Properties predicted by machine learning for real and hypothetical materials

With ML-r2SCAN+rVV10, we obtain for the (100) surface of InSbSe (C2/m) an ionization potential of 5.31 eV.